Task: estimate the ML-r²SCAN+rVV10 with HSE06 band edges result for Ti$_{2}$CCl$_{2}$/1L MoSSe (Se side down) (remark: this method failed a lab check).
Answer: n-type barrier height 1.10 eV

Q: What does ML-r²SCAN+rVV10 give for a Fm-3m cobalt disilicide (111)/F-43m gallium arsenide (110) stack (remark: this method failed a lab check)?
A: The ideal work of separation (W$_{sep}$) is 1.39 J/m^2.

Q: What does ML-r²SCAN+U give for PdNi$_{2}$YCaRbF$_{13}$ (P-1, triclinic)?
A: The hole mass is 17.4 mₑ.

Task: estimate the ML-r²SCAN with HSE06's shift result for amorphous AsSe (atomic ratio As:Se = 15:85) (remark: a learned potential made the glass; this method failed a lab check).
Answer: predicted band gap energy by the Tauc method 1.48 eV

Q: What does ML-r²SCAN+rVV10 give for Ce$_{3}$As$_{4}$In$_{8}$ (P3$_{1}$, trigonal)?
A: The G is 29.0 GPa.

Q: What does ML-r2SCAN meta-GGA give for IrNi$_{2}$Hf (P4/mmm, tetragonal)?
A: The electrical resistivity at 300 K is 15.6 μΩ-cm.

Q: What does ML-r2SCAN meta-GGA give for Li$_{2}$MgTi (P4/nmm, tetragonal)?
A: The predicted E$_{gap}$ is 0.00 eV.

Task: estimate the ML-DFT (PBEsol) result for Sc2HfIr2Ag (P4/mmm).
Answer: electrical resistivity at 300 K 13.6 μΩ-cm